ML estimates for known or invented materials (not simulated directly):

Task: estimate the ML-r2SCAN+rVV10 result for the (100) facet of CdK2Br2F2 (space group I4/mmm).
Answer: VBM depth below vacuum 6.24 eV